Properties predicted by machine learning for real and hypothetical materials (not first-principles results):

Calculations on CsNa3Ga2Ag2Bi6Pd in C2/m with ML-r2SCAN, quasi-harmonic to first order yield an α_V/3 at 300 K (r2SCAN) of 23.4 ×10⁻⁶ K⁻¹. With ML-r2SCAN, we obtain for Nb4W2SnB10 in P-6m2, hexagonal a G-modulus of 157 GPa. With ML-r2SCAN, we obtain for BaP2O6 in P6_3/mcm, hexagonal (temperature: 300 K) an isotopically pure lattice thermal conductivity of 7.8 W/mK. Calculations on the MgS/InP interface on a (110) GaAs substrate with ML-HSE06 with spin–orbit coupling (remark: this method failed a lab check) yield a valence band offset E_v(MgS) − E_v(InP) of -2.33 eV. With ML-r2SCAN, we obtain for a VH2/Si(001) Schottky junction, with C segregated at the interface an energy per unit interface area of 1.28 J m-2. Calculations on the hexagonal Zn(0001)/orthorhombic LaYO3(100) interface with ML-r2SCAN+rVV10 with HSE06 band edges (remark: this method failed a lab check) yield a Schottky barrier to the conduction band of 2.69 eV. With ML-r2SCAN with HSE06's shift, we obtain for a-In–Ge–Se–S (14 at.% In, 40 at.% Ge, 7 at.% Se and 39 at.% S) (remark: a learned potential made the glass; this method failed a lab check) an estimated optical band gap (Tauc) of 0.68 eV. Calculations on ThN in P4/nmm, tetragonal with ML-r2SCAN yield a G-modulus of 67 GPa. With ML-r2SCAN, we obtain for the (11-1) face of FeSiGePS4 in P-1, triclinic a surface energy of 0.15 J m-2. Calculations on Ag3NaSc4O8 in Pca2_1, orthorhombic (temperature: 300) with ML-r2SCAN yield an isotopically pure average lattice thermal conductivity at 300 K (r2SCAN, BTE) of 4.7 W/mK. Calculations on Zn vacancy in Zn2Cd2SSe3 in C2 with ML-HSE06 (remark: further charges may be stable) yield a (0/−) charge transition level above the VBM of 0.75 eV. With ML-r2SCAN, we obtain for the (001) face of ZrNiIr2 in P4/mmm, tetragonal a surface energy of 2.74 J m-2. Calculations on Mg–Pt–Mo metallic glass (65 at.% Mg, 27 at.% Pt and 8 at.% Mo) with ML-r2SCAN (remark: a learned potential made the glass) yield a ΔE_f of -0.35 eV/atom. With ML-r2SCAN, we obtain for SrFe2Ga in C2/m, monoclinic a plasma frequency ω_p of 3.15 eV. With ML-PBEsol with spin–orbit coupling, we obtain for ScPt5Cr2 in I4/mmm, tetragonal a ρ(300 K) of 36.2 micro-ohm cm. Calculations on a TiCu2Al/Si(001) Schottky junction with ML-r2SCAN with HSE06 band edges (remark: this method failed a lab check) yield a Schottky barrier to the conduction band of 0.28 eV. With ML-DD-r2SCANH with spin-orbit coupling, we obtain for NaSi2P3 in Cmc2_1, orthorhombic an estimated E_gap of 2.22 eV. With ML-HSE06 with spin-orbit coupling where it matters, averaged at 300 K, over all directions, we obtain for Ca4N2Se in Pnma, orthorhombic (carriers: holes) an average hole effective mass (HSE06) of 1.58 m0. Calculations on U3CuCoGa7 in P6_3, hexagonal with ML-r2SCAN yield an enthalpy of formation of -0.39 eV/atom. With ML-r2SCAN+U, we obtain for Sr3SiTiO7 in I4mm, tetragonal an estimated E_gap of 2.23 eV. With ML-r2SCAN, we obtain for the (10-10) surface of CdHfN2 in P3m1 a surface energy of 1.40 J m-2. With ML-r2SCAN with HSE06 band edges, we obtain for a niobium atom occupying a hafnium lattice site in Ca2HfO4 in Pbam, orthorhombic (remark: further charges may be stable) a (0/−) charge transition level above the VBM of 4.90 eV. With ML-r2SCAN, we obtain for the (010) face of Pt3Cu4Si4 in Immm, orthorhombic a WF of 4.86 eV. With ML-r2SCAN, we obtain for ScAsS3 in Pnma, orthorhombic an isotopically pure average lattice thermal conductivity at 300 K (r2SCAN, BTE) of 3.9 W/mK.